ML estimates for materials that may not exist (not calculations)

ML-r2SCAN meta-GGA run on Na2CrO4 (space group Pnma) finished: distance to the next conduction band = 0.00 eV